# Estimates from a network trained on simulations for possibly hypothetical materials (not calculations)

| formula | symmetry | case | theory | energy to exchange two nearby atoms [eV] |
|---|---|---|---|---|
| orthorhombic HfSrS<sub>3</sub> | Pnma | one hafnium and one strontium atom with their lattice sites swapped, charge: 0 | ML-r²SCAN+rVV10 | 2.74 |
| monoclinic C<sub>10</sub>H<sub>20</sub>O<sub>6</sub> | P2<sub>1</sub> | one hydrogen and one carbon atom with their lattice sites swapped, charge: 0 | ML-r²SCAN | 0.66 |
| cubic WN<sub>3</sub> | Fm-3m | one nitrogen and one tungsten atom with their lattice sites swapped, charge: 0 | ML-r²SCAN | 3.73 |
| cubic La<sub>8</sub>CN<sub>7</sub> | Fm-3m | one carbon and one nitrogen atom with their lattice sites swapped, charge: 0 | ML-r²SCAN | 0.59 |
| rhombohedral K<sub>4</sub>Na<sub>2</sub>V<sub>3</sub>O<sub>9</sub> | R3m | one vanadium and one sodium atom with their lattice sites swapped, charge: 0 | ML-r²SCAN | 2.76 |
| BaMgMn4 | Cmcm | Mn and Mg on each other's sites, charge: 0 | ML-r²SCAN | 0.42 |
| orthorhombic CaWO<sub>3</sub> | Pnma | one calcium and one tungsten atom with their lattice sites swapped, charge: 0 | ML-r²SCAN+U | 2.54 |
| pyroxene SrCoGe<sub>2</sub>O<sub>6</sub> | - | one germanium and one strontium atom with their lattice sites swapped, charge: 0 | ML-r²SCAN | 4.51 |
| CaInC | I41md | C and In on each other's sites, charge: 0 | ML-r²SCAN | 3.05 |
| tetragonal Mg<sub>3</sub>MnTe<sub>4</sub> | P-4m2 | one magnesium and one manganese atom with their lattice sites swapped, charge: 0 | ML-r²SCAN+rVV10 | 0.02 |
| Y3PtGe3 | C2/m | Y and Ge on each other's sites, charge: 0 | ML-r²SCAN | 3.86 |
| tetragonal AgMg<sub>2</sub>GaS<sub>4</sub> | I-42m | one silver and one magnesium atom with their lattice sites swapped, charge: 0 | ML-r²SCAN | 0.52 |